Within ML-r2SCAN, Ca2Ir2Al15 (R-3m) is found to have a V/N of 17.4 Å3/atom.